Estimates from a network trained on simulations for materials that may not exist:

formula; functional; remark; threshold voltage shift ΔV_th [V]
(Ba,Lu)O_x-inserted amorphous SiO2/HfO2 (inserted cations: 75% Ba, 25% Lu); ML-r²SCAN; "a learned potential made the glass; this method failed a lab check; the HfO2 is largely crystalline"; -1.13
ZrO_x-inserted amorphous SiO2/HfO2; ML-r²SCAN; "a learned potential made the glass; this method failed a lab check; the HfO2 is largely crystalline"; -0.09
a-SiO2/a-HfO2 (Ce oxide layer, 3.6×10¹⁴ cations cm⁻²); ML-r²SCAN; "a learned potential made the glass; this method failed a lab check; the HfO2 is largely crystalline"; -0.49
(Lu,Pa)O_x-inserted amorphous SiO2/HfO2 (inserted cations: 50% Lu, 50% Pa); ML-r²SCAN; "a learned potential made the glass; this method failed a lab check; the HfO2 is largely crystalline"; -0.09
(Lu,U)O_x-inserted amorphous SiO2/HfO2 (inserted cations: 50% Lu, 50% U); ML-r²SCAN; "a learned potential made the glass; this method failed a lab check; the HfO2 is largely crystalline"; -0.10
amorphous SiO2/HfO2 with an oxide layer of 50% Al and 50% Te; ML-r²SCAN; "a learned potential made the glass; this method failed a lab check; the HfO2 is largely crystalline"; -0.37
(Gd,Tb)O_x-inserted amorphous SiO2/HfO2 (inserted cations: 75% Gd, 25% Tb); ML-r²SCAN; "a learned potential made the glass; this method failed a lab check; the HfO2 is largely crystalline"; -0.44
(Dy,Ce)O_x-inserted amorphous SiO2/HfO2 (inserted cations: 75% Dy, 25% Ce); ML-r²SCAN; "a learned potential made the glass; this method failed a lab check; the HfO2 is largely crystalline"; -0.44
amorphous SiO2/HfO2 with an oxide layer of 75% Sc and 25% Sn; ML-r²SCAN; "a learned potential made the glass; this method failed a lab check; the HfO2 is largely crystalline"; -0.15
(Sn,Pb)O_x-inserted amorphous SiO2/HfO2 (inserted cations: 75% Sn, 25% Pb); ML-r²SCAN; "a learned potential made the glass; this method failed a lab check; the HfO2 is largely crystalline"; -0.28
(Sr,Pr)O_x-inserted amorphous SiO2/HfO2 (inserted cations: 75% Sr, 25% Pr); ML-r²SCAN; "a learned potential made the glass; this method failed a lab check; the HfO2 is largely crystalline"; -1.05
(Nb,Ra)O_x-inserted amorphous SiO2/HfO2 (inserted cations: 75% Nb, 25% Ra); ML-r²SCAN; "a learned potential made the glass; this method failed a lab check; the HfO2 is largely crystalline"; -0.56
(Tl,Ac)O_x-inserted amorphous SiO2/HfO2 (inserted cations: 75% Tl, 25% Ac); ML-r²SCAN; "a learned potential made the glass; this method failed a lab check; the HfO2 is largely crystalline"; -1.06
(Zr,Pr)O_x-inserted amorphous SiO2/HfO2 (inserted cations: 75% Zr, 25% Pr); ML-r²SCAN; "a learned potential made the glass; this method failed a lab check; the HfO2 is largely crystalline"; -0.24
(Ba,Ac)O_x-inserted amorphous SiO2/HfO2 (inserted cations: 75% Ba, 25% Ac); ML-r²SCAN; "a learned potential made the glass; this method failed a lab check; the HfO2 is largely crystalline"; -1.19
(Y,Sr)O_x-inserted amorphous SiO2/HfO2 (inserted cations: 75% Y, 25% Sr); ML-r²SCAN; "a learned potential made the glass; this method failed a lab check; the HfO2 is largely crystalline"; -0.64
(In,Sr)O_x-inserted amorphous SiO2/HfO2 (inserted cations: 75% In, 25% Sr); ML-r²SCAN; "a learned potential made the glass; this method failed a lab check; the HfO2 is largely crystalline"; -0.51
(Sr,Y)O_x-inserted amorphous SiO2/HfO2 (inserted cations: 50% Sr, 50% Y); ML-r²SCAN; "a learned potential made the glass; this method failed a lab check; the HfO2 is largely crystalline"; -0.84
(Ce,Sr)O_x-inserted amorphous SiO2/HfO2 (inserted cations: 75% Ce, 25% Sr); ML-r²SCAN; "a learned potential made the glass; this method failed a lab check; the HfO2 is largely crystalline"; -0.59
(Sm,Ta)O_x-inserted amorphous SiO2/HfO2 (inserted cations: 75% Sm, 25% Ta); ML-r²SCAN; "a learned potential made the glass; this method failed a lab check; the HfO2 is largely crystalline"; -0.36
(Dy,Ta)O_x-inserted amorphous SiO2/HfO2 (inserted cations: 75% Dy, 25% Ta); ML-r²SCAN; "a learned potential made the glass; this method failed a lab check; the HfO2 is largely crystalline"; -0.27
(Th,Rb)O_x-inserted amorphous SiO2/HfO2 (inserted cations: 75% Th, 25% Rb); ML-r²SCAN; "a learned potential made the glass; this method failed a lab check; the HfO2 is largely crystalline"; -0.84
amorphous SiO2/HfO2 with an oxide layer of 75% Te and 25% Ba; ML-r²SCAN; "a learned potential made the glass; this method failed a lab check; the HfO2 is largely crystalline"; -0.99
(Rb,Mo)O_x-inserted amorphous SiO2/HfO2 (inserted cations: 75% Rb, 25% Mo); ML-r²SCAN; "a learned potential made the glass; this method failed a lab check; the HfO2 is largely crystalline"; -1.65
a-SiO2/a-HfO2 (Sn oxide layer, 10.9×10¹⁴ cations cm⁻²); ML-r²SCAN; "a learned potential made the glass; this method failed a lab check; the HfO2 is largely crystalline"; -0.02
PO_x-inserted amorphous SiO2/HfO2; ML-r²SCAN; "a learned potential made the glass; this method failed a lab check; the HfO2 is largely crystalline"; -0.48
amorphous SiO2/HfO2 with an oxide layer of 75% Ga and 25% Ca; ML-r²SCAN; "a learned potential made the glass; this method failed a lab check; the HfO2 is largely crystalline"; -0.21
amorphous SiO2/HfO2 with an oxide layer of 75% Ga and 25% Sm; ML-r²SCAN; "a learned potential made the glass; this method failed a lab check; the HfO2 is largely crystalline"; -0.08
(Po,Ra)O_x-inserted amorphous SiO2/HfO2 (inserted cations: 50% Po, 50% Ra); ML-r²SCAN; "a learned potential made the glass; this method failed a lab check; the HfO2 is largely crystalline"; -1.32
a-SiO2/(V,Zr)O_x/a-HfO2 (interlayer with V:Zr = 50:50 and 3.6×10¹⁴ cations cm⁻²); ML-r²SCAN; "a learned potential made the glass; this method failed a lab check; the HfO2 is largely crystalline"; -0.16
(Ag,Dy)O_x-inserted amorphous SiO2/HfO2 (inserted cations: 50% Ag, 50% Dy); ML-r²SCAN; "a learned potential made the glass; this method failed a lab check; the HfO2 is largely crystalline"; -0.83
(Sm,Mo)O_x-inserted amorphous SiO2/HfO2 (inserted cations: 50% Sm, 50% Mo); ML-r²SCAN; "a learned potential made the glass; this method failed a lab check; the HfO2 is largely crystalline"; -0.32